ML-r²SCAN with HSE06 band edges gives the Va_Cd defect in Cu₂CdSiTe₂S₂ (Fmm2) (remark: further charges may be stable) a (0/-) level relative to the valence band maximum of 0.02 eV. ML-HSE gives the Mg_Dy defect in RbDyS₂ (R-3m) (remark: further charges may be stable; 4f levels left out) a (0/-) level relative to the valence band maximum of 0.49 eV. ML-r²SCAN with HSE06 band edges gives N on P's site in MnP4 (Cc) (remark: further charges may be stable) a (0/-) level relative to the valence band maximum of 1.29 eV. ML-HSE gives the Hᵢ defect in AgCd₂GaS₄ (I-42m) (remark: further charges may be stable) a (0/-) level relative to the valence band maximum of 2.06 eV. ML-r²SCAN with HSE06 band edges predicts that Sb on Se's site in Mg2SiSe4 (Pnma) (remark: further charges may be stable) has a (0/-) level relative to the valence band maximum of 1.66 eV. ML-r²SCAN with HSE06 band edges gives F vacancy in RbCaF3 (P21/c) (remark: further charges may be stable) a (0/-) level relative to the valence band maximum of 8.32 eV. ML-HSE gives P on S's site in Y3AmS6 (P21/m) (remark: further charges may be stable) a (0/-) level relative to the valence band maximum of 0.72 eV. ML-HSE gives the Ho_Hf defect in Ba₃HfF₁₀ (Cmcm) (remark: further charges may be stable; 4f levels left out) a (0/-) level relative to the valence band maximum of 1.39 eV. ML-HSE gives the Al_Ge defect in strontium orthogermanate (Fddd) (remark: further charges may be stable) a (0/-) level relative to the valence band maximum of 1.40 eV. ML-DD-RSH-CAM gives the Mg_Ga defect in GaAl₂As₃ (Cc) (remark: further charges may be stable) a (0/-) level relative to the valence band maximum of 0.03 eV. ML-r²SCAN with HSE06 band edges predicts that the Oᵢ defect in Au₃ScO₆ (P-1) (remark: further charges may be stable) has a (0/-) level relative to the valence band maximum of 1.82 eV. ML-HSE gives C on Sb's site in CdAlSbS (R3m) (remark: further charges may be stable) a (0/-) level relative to the valence band maximum of 0.03 eV. ML-r²SCAN with HSE06 band edges predicts that the Oᵢ defect in SrLa₂PtO₅ (P4/mbm) (remark: further charges may be stable) has a (0/-) level relative to the valence band maximum of 1.27 eV. ML-HSE predicts that the Cl_O defect in W₂Si₃O₁₂ (Pbcn) (remark: further charges may be stable) has a (0/-) level relative to the valence band maximum of 4.46 eV. ML-HSE gives the Mn_Ca defect in BaCa₂MgSi₂O₈ (P-3) (remark: further charges may be stable) a (0/-) level relative to the valence band maximum of 5.65 eV. ML-HSE predicts that the Ni_Ti defect in YTi₇Sn₁₄B₃O₄₈ (P4₂/mnm) (remark: further charges may be stable) has a (0/-) level relative to the valence band maximum of 0.77 eV. ML-r²SCAN+rVV10 with HSE06 band edges predicts that the Pb_Bi defect in vacancy-ordered layered perovskite cesium bismuth bromide (remark: further charges may be stable) has a (0/-) level relative to the valence band maximum of 1.03 eV. ML-DD-RSH-CAM gives Ni on Mo's site in MoSe2 (R3m) (remark: further charges may be stable) a (0/-) level relative to the valence band maximum of 0.54 eV. ML-DD-RSH-CAM predicts that the N_S defect in Sn₂PoS₆ (R-3m) (remark: further charges may be stable) has a (0/-) level relative to the valence band maximum of 0.92 eV. ML-r²SCAN+rVV10 with HSE06 band edges predicts that O on S's site in Rb2AgNbS4 (Fddd) (remark: further charges may be stable) has a (0/-) level relative to the valence band maximum of 3.30 eV. ML-HSE gives Li on Sr's site in Ba6SrZr(BO3)6 (R-3) (remark: further charges may be stable) a (0/-) level relative to the valence band maximum of 0.85 eV. ML-r²SCAN+rVV10 with HSE06 band edges predicts that the Hᵢ defect in rhenium triiodide (P2₁/m) (remark: further charges may be stable) has a (0/-) level relative to the valence band maximum of 1.01 eV. ML-r²SCAN+rVV10 with HSE06 band edges predicts that the F_Se defect in aluminum selenide (Cc) (remark: further charges may be stable) has a (0/-) level relative to the valence band maximum of 1.97 eV. ML-HSE predicts that N on O's site in NaCa14Ru(O2)16 (C2/m) (remark: further charges may be stable) has a (0/-) level relative to the valence band maximum of 2.46 eV.